Approximate values from a learned model for known or invented materials (not simulated directly):

We ran ML-DFT (r2SCAN) on W2CoSi3 (#194) and found that its formation energy is -0.3 eV/atom. When Li7CrN4(2 1 0) (#215) is calculated with ML-DFT (r2SCAN), the work function is 2.4 eV. When cubic NaF(100) deposited on hexagonal Pt2B(0001), coincidence cell 3 is calculated with ML-r²SCAN+rVV10 (remark: this method failed a lab check), the work of separation is 0.5 J/m². We ran ML-hybrid DFT (HSE06) on CuGeO3(1 0 0) (#11) (from the bulk band edges) and found that its ionization energy is 8.0 eV. We ran ML-r²SCAN+rVV10 with HSE06 band edges on the orthorhombic PtSi(100)/tetragonal CdZnTe2(100) [zincblende (110)] interface (remark: this method failed a lab check) and found that its electron barrier is 0.9 eV. When CaLa3Rh(2 1 1) (#221) is calculated with an ML model of the study of adsorption in HSE06+D4 (starting from r²SCAN's structures), the adsorption energy of S by HSE06+D4 is -3.8 eV. When SrHgSn(1 1 0) (#216) is calculated with ML-RPBE, the adsorption energy of H by RPBE is 0.1 eV. We ran ML-r²SCAN+rVV10 on cubic NaCl(100) deposited on cubic Au(111) (remark: this method failed a lab check) and found that its work of separation is 0.5 J/m².